# Output of a DFT surrogate for possibly hypothetical materials

## Ni<sub>3</sub>P<sub>2</sub>Ir<sub>3</sub>W<sub>4</sub> (space group No. 164)
ML-DFT-PBEsol results
estimated energy gap: 0.00 eV

## Fd-3m ZnGa2O4(110) on I-4 Cu2ZnSnS4(001), fit 3
ML-r²SCAN+rVV10 results
remark: this method failed a lab check
ideal work of separation (W<sub>sep</sub>): 1.09 J/m^2

## In<sub>0.25</sub>Al<sub>0.75</sub>As<sub>0.375</sub>P<sub>0.625</sub>/In<sub>0.125</sub>Al<sub>0.375</sub>Ga<sub>0.5</sub>As<sub>0.75</sub>Sb<sub>0.25</sub> interface, pseudomorphic on InP(001)
ML-HSE06 + SOC results
remark: this method failed a lab check
conduction band discontinuity ΔE<sub>c</sub> (positive if higher in In<sub>0.125</sub>Al<sub>0.375</sub>Ga<sub>0.5</sub>As<sub>0.75</sub>Sb<sub>0.25</sub>): 0.08 eV

## Cs<sub>2</sub>NaGaP<sub>2</sub> (space group No. 72)
ML-DFT-HSE06 results
estimated energy gap: 2.04 eV

## ZrIr<sub>3</sub> on top of β-Ga<sub>2</sub>O<sub>3</sub>(001)
ML-r²SCAN with HSE06 band edges results
remark: this method failed a lab check
Schottky barrier height for electrons: 0.26 eV

## aragonite-type LaBO<sub>3</sub>(101) grown on orthorhombic Cd<sub>2</sub>GeAs<sub>4</sub>(100)
ML-r²SCAN+rVV10 results
remark: this method failed a lab check
ideal work of separation (W<sub>sep</sub>): 0.56 J/m^2

## double perovskite TaDySr2O6, Fe substitutional on Dy
ML-DD-RSH-CAM results
remark: further charges may be stable; 4f levels left out
ε(+1/0) − E<sub>v</sub>: 1.61 eV

## bilayer TaO
ML-r²SCAN+rVV10 results
remark: this method failed a lab check
work of adhesion (W<sub>ad</sub>): 0.476 J/m^2

## In<sub>0.73</sub>Sn<sub>0.16</sub>P<sub>0.11</sub>O<sub>1.69</sub> glass
ML-DFT-r2SCAN results
remark: a learned potential made the glass
dielectric constant κ (static): 14.7

## MgCoPt2 (space group I4/mmm)
ML-DFT-r2SCAN results
estimated energy gap: 0.00 eV

## AgZnBiF<sub>6</sub> (space group No. 163), calculated at 300 K
ML-r²SCAN+U results
lattice contribution to thermal conductivity in the isotopically pure limit: 1.01 W/mK

## VOsTe<sub>4</sub> (2L)
ML-r²SCAN+rVV10 results
remark: this method failed a lab check
work of adhesion (W<sub>ad</sub>): 0.373 J/m^2